Predictions of a model fitted to DFT for materials that may not exist:

ML MoTe₂ supported on In (001) by ML-r2SCAN+rVV10 with HSE06 band edges (remark: this method failed a lab check) -> barrier height ΦBn 0.46 eV
monolayer WS2 on In(001) by ML-r2SCAN+rVV10 with HSE06 band edges (remark: this method failed a lab check) -> barrier height ΦBn 0.48 eV
ML ZrSe₃ supported on Cd (0001) by ML-r2SCAN+rVV10 with HSE06 band edges (remark: this method failed a lab check) -> barrier height ΦBn 0.38 eV
ML Bi₂Te₃ supported on Y (10-10) by ML-r2SCAN+rVV10 with HSE06 band edges (remark: this method failed a lab check) -> barrier height ΦBn -0.54 eV